LaAl0.25Sc0.75O3/CaZrO3 on BaZr0.5Ti0.5O3(001) | an ML model of a dielectric-dependent hybrid with spin–orbit coupling (remark: this method failed a lab check) | VBO (LaAl₀.₂₅Sc₀.₇₅O₃ − CaZrO₃) 0.52 eV
Ca2Zn7In2Ag9 (Fmmm), (100) surface | ML-r2SCAN+rVV10 | electron work function 4.07 eV